Estimates, from a fitted model

ML-estimated band gap [electron volts]
Ti₀.₉Gd₀.₁O₂ = 3.25
ScSbTe₃ = 0.53
BaKB3S6 = 3.41
C₁₆H₈P₂Br₂O₂ = 1.89
LaGaTeO6 = 4.56
Cs₁.₈Rb₀.₂CrO₄ = 3.00
CsGaO₂ = 4.92
ScV₂NO₅ = 2.10